Machine-learning estimates for real and hypothetical materials (not simulated directly)

formula; symmetry; method; result
tetragonal Cu2MgGeSe4; #111; ML-r2SCAN; plasma frequency ω_p 0.62 eV
tetragonal FrKAl4Sb2Te4; #119; ML-r2SCAN+D4; bulk modulus B 33.7 GPa
ScGa on In2AsP(110); -; ML-r2SCAN; specific interface energy γ_i -0.70 J m⁻²
tetragonal Nb10Ni6Pd5Ru4(1 0 3) slab; #139; ML-r2SCAN; electron work function 4.18 eV